Task: estimate the ML model of a learned potential result for amorphous Sb71Ta29 oxide.
Answer: mass density 5.13 g/cc

Q: What does ML-r2SCAN+rVV10 with HSE06 band edges give for aluminum (001) in contact with lanthanum aluminate (10−14)?
A: The electron injection barrier is 1.03 eV.